ML-DFT (r2SCAN) gives Y2Cu4GaSi3 (yttrium copper gallium silicide) (P-4m2, No. 115) a ⟨ε2^inter⟩ (800–2500 nm) of 23.3.
ML-DFT (r2SCAN) gives YNi2B2 (yttrium nickel boride) (C2/c, No. 15) a ⟨ε2^inter⟩ (800–2500 nm) of 31.8.
ML-DFT (r2SCAN) predicts that Hf3ZrInNi3H2Pt2 (P-3m1, No. 164) has a ⟨ε2^inter⟩ (800–2500 nm) of 33.2.
ML-DFT (r2SCAN) predicts that MgSc3Nb12V6Sn2 (C2/m, No. 12) has a ⟨ε2^inter⟩ (800–2500 nm) of 55.2.
ML-DFT (r2SCAN) gives Tb3YMg9Ni12Ag2 (P63/mmc, No. 194) a ⟨ε2^inter⟩ (800–2500 nm) of 44.7.
ML-DFT (r2SCAN) predicts that Sr2ScAg intermetallic (Pnma, No. 62) has a ⟨ε2^inter⟩ (800–2500 nm) of 33.7.
ML-DFT (r2SCAN) predicts that Ca3Co7Ge4 (R-3m) has a ⟨ε2^inter⟩ (800–2500 nm) of 32.2.
ML-DFT (r2SCAN) gives VRuRh2P (vanadium ruthenium rhodium phosphide) (P4/mmm, No. 123) a ⟨ε2^inter⟩ (800–2500 nm) of 39.7.
ML-DFT (r2SCAN) gives CaBi12Pd4Au3 (P4/mmm) a ⟨ε2^inter⟩ (800–2500 nm) of 57.1.
ML-DFT (r2SCAN) predicts that Ti8FeCuAsP (P4/mcc, No. 124) has a ⟨ε2^inter⟩ (800–2500 nm) of 45.0.
ML-DFT (r2SCAN) gives V3Mo7 intermetallic (C2/m, No. 12) a ⟨ε2^inter⟩ (800–2500 nm) of 37.9.
ML-DFT (r2SCAN) gives YCd3 intermetallic (P63/mmc, No. 194) a ⟨ε2^inter⟩ (800–2500 nm) of 44.0.
ML-DFT (r2SCAN) gives NiCo5Al4 intermetallic (P4/mmm, No. 123) a ⟨ε2^inter⟩ (800–2500 nm) of 33.0.
ML-DFT (r2SCAN) predicts that SrMg5Pd2 (Immm) has a ⟨ε2^inter⟩ (800–2500 nm) of 36.4.
ML-DFT (r2SCAN) gives La3Zn4In21Pd3Pt3 (Imm2) a ⟨ε2^inter⟩ (800–2500 nm) of 50.1.
ML-DFT (r2SCAN) predicts that Zr2CrB2 (zirconium chromium boride) (P4/mbm, No. 127) has a ⟨ε2^inter⟩ (800–2500 nm) of 33.5.
ML-DFT (r2SCAN) gives Ba3Pd2Pt7 (R-3m) a ⟨ε2^inter⟩ (800–2500 nm) of 31.4.
ML-DFT (r2SCAN) predicts that FeZr4Ni5Sn5 intermetallic (R3m, No. 160) has a ⟨ε2^inter⟩ (800–2500 nm) of 14.1.
ML-r²SCAN+rVV10 gives Cu2GaTe3 (Imm2) a ⟨ε2^inter⟩ (800–2500 nm) of 7.0.
ML-r²SCAN+rVV10 gives La6As2S3Te (C2/m, No. 12) a ⟨ε2^inter⟩ (800–2500 nm) of 7.0.
ML-DFT (r2SCAN) predicts that Th2AlGa14Ge6 (thorium aluminum gallium germanide) (Immm, No. 71) has a ⟨ε2^inter⟩ (800–2500 nm) of 87.9.
ML-r²SCAN+rVV10 predicts that NaEr3Nb9C6S10 (P-31m) has a ⟨ε2^inter⟩ (800–2500 nm) of 9.7.
ML-DFT (r2SCAN) predicts that TiV3Ge2C2 (P3m1) has a ⟨ε2^inter⟩ (800–2500 nm) of 37.6.
ML-DFT (r2SCAN) gives LuAgAs2 (lutetium silver arsenide) (P4/nmm, No. 129) a ⟨ε2^inter⟩ (800–2500 nm) of 14.9.